Estimates for ideal, clean interfaces

TiO2(112) [I41/amd] covered by tetragonal SrTiN2(001) by surrogate r²SCAN+rVV10 -> work of separation 1.04 J/m²
Li3PO4(110)/Pb(111) interface by surrogate r²SCAN+rVV10 (remark: this method failed a lab check: a work of adhesion's change between two substrates) -> work of separation 0.32 J/m²
cubic RbCaF3(100) covered by hexagonal Zn(0001) by surrogate r²SCAN+rVV10 (remark: this method failed a lab check: work of separation) -> work of separation 0.44 J/m²
orthorhombic SrHfO3(010) covered by hexagonal InN(10-10) by surrogate r²SCAN+rVV10 -> work of separation 1.67 J/m²
bcc Li(100) covered by orthorhombic Fe3Al2Si4(001) by surrogate r²SCAN+rVV10 -> work of separation 2.3 J/m²
F-43m BAs(110) on R-3m NaErS2(10-14) by surrogate r²SCAN+rVV10 -> work of separation 0.4 J/m²
orthorhombic AlGaN2(100) [wurtzite (11-20)] covered by rock-salt KF(100) by surrogate r²SCAN+rVV10 -> work of separation 1.22 J/m²
monoclinic Nb6C5(021) covered by fcc Rh(111) by surrogate r²SCAN+rVV10 -> work of separation 3.99 J/m²
orthorhombic ZrSi(010) covered by cubic Fe4N(100) by surrogate r²SCAN+rVV10 -> work of separation 5.02 J/m²
α-GaGeTe(0001) covered by cubic Nb3Ge(111) by surrogate r²SCAN+rVV10 (remark: this method failed a lab check: work of separation) -> work of separation 1.82 J/m²
cubic PdCu3(100) covered by orthorhombic Ag3Sn(100) by surrogate r²SCAN+rVV10 -> work of separation 2.67 J/m²
hexagonal LiO(0001) covered by cubic ZnSe(110) by surrogate r²SCAN+rVV10 -> work of separation 0.51 J/m²
tetragonal NbAs(001) covered by tetragonal YSi2(001) by surrogate r²SCAN+rVV10 -> work of separation 3.66 J/m²
tetragonal K2PdCl4(001) covered by CrB-type TaB(010) by surrogate r²SCAN+rVV10 (remark: this method failed a lab check: work of separation) -> work of separation 0.43 J/m²
rhombohedral MgAl2Se4(0001) covered by L12 CuAu3(110) by surrogate r²SCAN+rVV10 (remark: this method failed a lab check: work of separation) -> work of separation 0.55 J/m²
monoclinic Ir4Si5(100) covered by bcc Mo(110) by surrogate r²SCAN+rVV10 -> work of separation 3.66 J/m²